Estimates, from a fitted model

# ML-estimated energy gap [electron-volts]; ML-estimated room-temperature thermal conductivity [W/m·K]; ML-estimated Vickers hardness [GPa]; ML-estimated formation enthalpy [eV per atom]; ML-estimated high-frequency relative permittivity
Hf$_{0.92}$V$_{0.08}$O$_2$ 3.62 4.24 11 -3.73 4.39
LaBiCo2O6 [Pnma] 0.90 2.55 7.4 -1.94 7.1
BeSb$_2$Si [I-42d] 1.17 36.3 6.3 -0.01 11.5
Ga1.72Cu0.28S2.7 2.56 3.30 4.2 -0.89 5.6
CuP$_{15}$ 1.34 5.8 5.0 -0.06 9.9
Ba2SiMnO6 [Fm-3m] 2.39 2.28 7.7 -2.92 4.05
Li$_3$Sb$_{0.99}$N$_{0.01}$ [Fm-3m] 1.49 3.01 2.3 -0.69 7.8
AgAuC 1.14 13.0 2.8 0.53 9.8
Ga2HgTe4 1.30 1.26 1.7 -0.38 9.9
Bi$_2$Cd$_4$I$_3$ 1.54 0.470 0.8 -0.36 8.8
iron trihydride 2.78 17.3 5.4 0.08 7.4
SiTa$_{3.96}$P$_{0.04}$S$_8$ 0.59 2.55 6.9 -1.14 12.2
Sr$_2$Ni$_{0.8}$Mg$_{0.2}$WO$_6$ 3.19 2.84 8 -2.68 4.31
Ag$_2$CdS$_2$ 1.47 0.57 0.68 -0.36 7.6
CuNb$_2$YClO$_7$ 2.12 2.44 6.2 -2.71 4.42
CsF$_{0.92}$H$_{0.08}$ [Fm-3m] 8.90 0.70 0.55 -2.73 2.19